Estimates only: a machine-learned model predicted what each named method would give, and no value below is a calculation or measurement. Some random noise has been added.

For the Ru_B substitutional defect and the B interstitial in adjacent positions in the BN (F-43m) lattice, the binding energy (neutral pair relative to its separate neutral parts, positive if bound) expected from ML-predicted HSE06 is 0.2 eV.
For the interface between Ta(110) and Nb2O5(111) (B-type pentoxide structure) containing Si at 0.62 monolayer coverage (remark: this method failed a lab check: a work of adhesion's change between two substrates), the relaxed film-substrate work of separation expected from ML-predicted r2SCAN+rVV10 is about 1.1 J/m2.
Property: binding energy; system: the nearest-neighbour pair of Ru on the Ge sublattice and an interstitial Cr atom in germanium (remark: all defects neutral); ML-predicted HSE06 value: about 1.9 eV.
In the case of the Sr(001)/rock salt-type TiC(001) interface after the addition of 4.5 atoms of F per square nanometre (remark: not checked against measurements), the work of separation (relaxed, with the impurity staying on whichever surface gives the lower energy) from ML-predicted r2SCAN is 1.3 J/m².
For the defect-defect binding energy for a defect pair in monolayer WS2 with one B atom in place of a host W atom next to Y substituting for W (remark: all defects neutral), the ML-predicted HSE06 value is 1.3 eV.
The ML-predicted HSE06 number for the overall binding energy of a cluster of two S and two Be substituted next to a vacancy in Si (remark: all defects neutral) is 9.1 eV.
